Rough figures, taken from calculations and perturbed at random.

The approximate r²SCAN+rVV10 with HSE06 band edges value of the E_v(film) - E_v(substrate) for B6P (01-12) [R-3m] grown on MgSiAs2 (100) [I-42d] is -0.55 eV.
Within approximate r²SCAN+rVV10 with HSE06 band edges, the E_v(film) - E_v(substrate) for Si3N4 (10-10) [P31c] grown on HgCdTe2 (100) [P-4m2] [zincblende (110)] comes to about -1.8 eV.
As for CaWO4 (001) [I41/a] grown on Ba3SiO5 (001) [I4/mcm], the E_v(film) - E_v(substrate) with approximate r²SCAN+rVV10 with HSE06 band edges comes out at -2.9 eV.
The short answer is that the approximate r²SCAN+rVV10 with HSE06 band edges E_v(film) - E_v(substrate) for R-3m RbSmS2(11-20) on Pnma YCuS2(001) (remark: 4f levels left out) is about -0.1 eV.
Estimated E_v(film) - E_v(substrate) for I41/a SrMoO4(001) on I4/mmm SrO2(001) (approximate r²SCAN+rVV10 with HSE06 band edges): about -2.2 eV.
Applied to AuBr (001) [P42/ncm] grown on Ca4P2O (001) [I4/mmm], approximate r²SCAN+rVV10 with HSE06 band edges gives the E_v(film) - E_v(substrate) as 0.00 eV.
For Si (110) [Fd-3m] grown on Al2O3 (100) [C2/m], approximate r²SCAN+rVV10 with HSE06 band edges gives the E_v(film) - E_v(substrate) as about 3.31 eV.
